Estimates, from a fitted model

# ML-estimated high-frequency dielectric constant; ML-estimated Debye characteristic temperature [kelvins]; ML-estimated fundamental band gap [eV]; ML-estimated enthalpy of formation [eV/atom]; ML-estimated low-frequency dielectric constant
CdEr6Se4S6: 6.0, 240, 2.32, -2.08, 13.2
Hf0.2Y0.8O1.9: 3.95, 510, 4.85, -3.77, 16.5
HoLaBaO4: 4.10, 360, 4.93, -3.59, 23.9
Sn4ZnMg3As8: 10.2, 260, 1.01, -0.34, 12.9
Im-3 Zr4Cu3CaO12: 5.1, 570, 2.07, -2.85, 47.3
PO2: 2.61, 350, 6.58, -2.17, 5.7
Ba2LiReN4: 5.4, 290, 2.13, -0.93, 15.8
MnI14: 7.3, 99, 1.37, -0.13, 5.7
Be2EuSb2: 11.7, 270, 0.59, -0.50, 15.9
BeBa2SiGe2N6: 4.94, 500, 3.79, -0.97, 13.4
Zn3CaSi4O12: 2.77, 520, 5.85, -2.83, 8.5
Pb1.83Mg0.4Nb1.6O6.39: 5.7, 320, 3.54, -2.33, 88
V4Be3GeS11: 8.9, 420, 0.87, -1.02, 11.9
V2CrKO7: 3.90, 410, 1.90, -2.41, 9.0
Mo3Ce2O12: 3.69, 320, 2.58, -2.65, 10.1
NdFePd3O6: 7.8, 370, 0.74, -1.62, 15.9
TiRe2PbO8: 7.6, 380, 1.04, -1.99, 58
Na13P4Cl3N10: 3.00, 450, 3.85, -0.98, 8.7
Al0.07Ga0.93N: 5.0, 640, 3.47, -0.78, 9.8
EuPbO3: 6.3, 310, 1.81, -2.32, 26.2
V3Li2Cs3H4N8: 4.54, 290, 2.06, -0.63, 10.2
Be0.14Hg0.86O: 5.2, 160, 2.17, -0.78, 11.4
BiTi3F15: 2.63, 290, 4.58, -3.24, 13.8
Zn0.75Ba0.25F2: 2.24, 340, 7.18, -3.05, 9.5